formula  symmetry  method  predicted bandgap energy [eV]
Ta₂GaGe₂MoW₃  P4/mmm  ML-r2SCAN meta-GGA  0.00